Surrogate-model predictions

| crystal | space group | system | functional | binding energy (I_Te^{+1} + Vac_Zn^{-2} -> (I_Te-Vac_Zn)^{-1}, isolated defects minus complex) [eV] |
|---|---|---|---|---|
| ZnTe | F-43m | I on Te's site next to a vacancy of Zn | ML-estimated hybrid DFT (HSE06) | 1.05 |